# Output of a DFT surrogate for possibly hypothetical materials (not first-principles results)

## Au1 Ca2 N1 Ni1 (P4/mmm), V_N^× defect, N-rich chemical potentials
ML-DFT-r2SCAN results
formation energy: 2.9 eV

## Ag2 S3 Se1 Si1 Zn1 (Cm), V_Se^× defect, Se-rich chemical potentials
ML-DFT-HSE06 results
formation energy: 2.2 eV

## N2 Ti2 Y1 (Immm), V_N^× defect, N-rich chemical potentials
ML-DFT-r2SCAN results
formation energy: 4.6 eV

## β-MgSO4, V_O^× defect, O-rich chemical potentials
ML-DFT-r2SCAN results
formation energy: 3.0 eV

## Ag2HgSnSe3Te (Cm), neutral Ag vacancy, Ag-rich
ML-r²SCAN+rVV10 results
formation energy: 0.4 eV

## Cu1 Sb1 Sr1 Te3 (P21/m), V_Te^× defect, Te-rich chemical potentials
ML-r²SCAN+rVV10 results
formation energy: 1.8 eV

## F9 Hg2 Mg1 Tl3 (P-3m1), V_Hg^× defect, Hg-rich chemical potentials
ML-DFT-r2SCAN results
formation energy: 3.3 eV

## Mo6 O7 (P-1), V_O^× defect, O-rich chemical potentials
ML-DFT-r2SCAN results
formation energy: 4.5 eV

## MgCdTe2 (R3m), neutral Cd vacancy, Cd-rich
ML-r²SCAN+rVV10 results
formation energy: 3.2 eV

## Sr4Ta2O9 (P-3c1), neutral O vacancy, O-rich
ML-r²SCAN+rVV10 results
formation energy: 6.4 eV

## Bi2 Sc1 Zr6 (P-62m), V_Bi^× defect, Bi-rich chemical potentials
ML-DFT-r2SCAN results
formation energy: 4.1 eV

## Mg2 N3 Nb1 (Cc), V_N^× defect, N-rich chemical potentials
ML-DFT-r2SCAN results
formation energy: 3.3 eV

## O5 Ta1 V1 (P4/n), Vac_O^× defect, O-rich chemical potentials
ML-DFT-r2SCAN results
formation energy: 3.5 eV

## Cu6 Gd1 O8 (Fm-3m), V_O^× defect, O-rich chemical potentials
ML-DFT-r2SCAN results
formation energy: 2.4 eV

## MgHg2CdTe4 (I-42m), neutral Te vacancy, Te-rich
ML-r²SCAN+rVV10 results
formation energy: 2.0 eV

## Pd1 Y3 (I-4), V_Y^× defect, Y-rich chemical potentials
ML-DFT-r2SCAN results
formation energy: 1.9 eV

## S15 Si2 Sn6 Te1 (C2/m), V_Te^× defect, Te-rich chemical potentials
ML-r²SCAN+rVV10 results
formation energy: 1.3 eV

## Li2Zn3O4 (I-43m), neutral O vacancy, O-rich
ML-r²SCAN+U results
formation energy: 4.4 eV

## Na1 O4 Y1 (C2/c), V_Y^× defect, Y-rich chemical potentials
ML-DFT-r2SCAN results
formation energy: 13.5 eV

## Ba4Ac2RuTaO12 (C2/m), neutral O vacancy, O-rich
ML-DFT-r2SCAN results
formation energy: 4.0 eV

## O46 W11 Y8 (P2), V_W^× defect, W-rich chemical potentials
ML-DFT-r2SCAN results
formation energy: 7.9 eV

## Ni1 O6 Sb1 Sn1 (C2/c), V_O^× defect, O-rich chemical potentials
ML-r²SCAN+U results
formation energy: 1.7 eV

## In1 Se1 (P63mc), V_Se^× defect, Se-rich chemical potentials
ML-r²SCAN+D4 results
formation energy: 2.5 eV

## Hf1 Se2 Zr2 (I4/mmm), V_Se^× defect, Se-rich chemical potentials
ML-DFT-r2SCAN results
formation energy: 4.1 eV

## N3 Nb1 Ra2 (C2/c), V_N^× defect, N-rich chemical potentials
ML-DFT-r2SCAN results
formation energy: 3.4 eV

## Fe1 Mg1 Ni4 Rh1 Si1 (P3), V_Fe^× defect, Fe-rich chemical potentials
ML-DFT-r2SCAN results
formation energy: 1.2 eV

## Ag5 Ba2 Se6 Y1 (C2/m), V_Se^× defect, Se-rich chemical potentials
ML-r²SCAN+rVV10 results
formation energy: 2.2 eV

## SrTa2Nb2NiN8 (P4/nmm), neutral N vacancy, N-rich
ML-DFT-r2SCAN results
formation energy: 0.2 eV

## Ga7AlAs8 (F-43m), neutral Ga vacancy, Ga-rich
ML-DFT-r2SCAN results
formation energy: 3.8 eV

## ordered Mg0.75Cd0.25S (Pmn21), V_S^× defect, S-rich chemical potentials
ML-DFT-r2SCAN results
formation energy: 3.8 eV

## N1 Pd2 V3 (P4132), Vac_Pd^× defect, Pd-rich chemical potentials
ML-DFT-r2SCAN results
formation energy: 2.0 eV

## Hg1 Mg2 Te3 (Cc), V_Te^× defect, Te-rich chemical potentials
ML-r²SCAN+rVV10 results
formation energy: 2.3 eV